Surrogate-model predictions

Within estimated r2SCAN+rVV10, Fe(100) on top of Co2B(101) is found to have a work of separation of 4.09 J/m².
Within estimated r2SCAN+rVV10, Ta5N6(0001) on top of TiS2(0001) (remark: this method failed a lab check: work of separation) is found to have a work of separation of 2.43 J/m².
LaMg2(111) on top of Th(111) was studied in estimated r2SCAN+rVV10, where its work of separation equals 2.01 J/m².
Within estimated r2SCAN+rVV10, P63/m Nb3Te4(10-10) on I41/amd TiO2(101) (remark: this method failed a lab check: work of separation) is found to have a work of separation of 1.25 J/m².
Within estimated r2SCAN+rVV10, CuAu3(110) on top of TmIn3(110) is found to have a work of separation of 2.8 J/m².
I-42d MgSiAs2(100) on R-3m Ba3Nb2O8(0001) was studied in estimated r2SCAN+rVV10, where its work of separation equals 1.18 J/m².
Within estimated r2SCAN+rVV10, Y-ended YB2(0001) with a Pt(111) overlayer (remark: this method has passed no lab check, and failed one on pairs that react) is found to have a work of separation of 4.83 J/m².
Within estimated r2SCAN+rVV10, Cu2GeTe3(010) on top of V8N(100) is found to have a work of separation of 2.61 J/m².
Within estimated r2SCAN+rVV10, Cu3TaSe4(100) on top of CaS(100) is found to have a work of separation of 0.82 J/m².
Mo(111) on top of Ca(111) was studied in estimated r2SCAN+rVV10, where its work of separation equals 2.35 J/m².
Within estimated r2SCAN+rVV10, BaAg5(10-10) on top of LaMg2(100) is found to have a work of separation of 1.94 J/m².
YMg(100) on top of HfSi2(001) was studied in estimated r2SCAN+rVV10, where its work of separation equals 2.8 J/m².
Pm-3m PrCd(111) on P42/nmc Nb4O5(100) was studied in estimated r2SCAN+rVV10, where its work of separation equals 2.99 J/m².
TiAl3(001) on top of NiSb(10-11) was studied in estimated r2SCAN+rVV10, where its work of separation equals 3.12 J/m².
Within estimated r2SCAN+rVV10, FeRh(100) on top of CoGe(110) is found to have a work of separation of 4.43 J/m².
Within estimated r2SCAN+rVV10, Ge(110) on top of Rb2PtCl6(110) is found to have a work of separation of 0.57 J/m².
Within estimated r2SCAN+rVV10, LaRh(010) on top of TiSi2(010) (Cmcm) is found to have a work of separation of 2.39 J/m².
PdCoO2(0001) on top of Be(10-10) was studied in estimated r2SCAN+rVV10, where its work of separation equals 5.41 J/m².
Within estimated r2SCAN+rVV10, ZnTe(110) on top of MgAl2O4(100) is found to have a work of separation of 0.92 J/m².
ScPt3(110) on top of YPt3(100) was studied in estimated r2SCAN+rVV10, where its work of separation equals 4.16 J/m².
Within estimated r2SCAN+rVV10, FeNi3(100) on top of AgLaOS(001) (remark: this method failed a lab check: work of separation) is found to have a work of separation of 2.21 J/m².
YB6(110) on top of Nb(110) was studied in estimated r2SCAN+rVV10, where its work of separation equals 4.28 J/m².
Sc(0001) on TiO2(100) (rutile structure) was studied in estimated r2SCAN+rVV10 (remark: this method failed a lab check: a work of adhesion's change between two substrates), where its work of separation equals 2.62 J/m².
Within estimated r2SCAN+rVV10, Immm Rb2PtS2(001) on P63mc CdSe(11-20) is found to have a work of separation of 0.33 J/m².